* Sr₃YV₈ (P3̄m1, No. 164): ML-DFT (r2SCAN) modulus of rigidity (G) 16.7 GPa
* W3CaN4 (P-6m2): ML-DFT (r2SCAN) modulus of rigidity (G) 191 GPa